amorphous Co47Al18Nb28Ge7; ML-r2SCAN (remark: a learned potential made the glass; the modulus is about 15% above a fully relaxed glass's); Young's modulus 155 GPa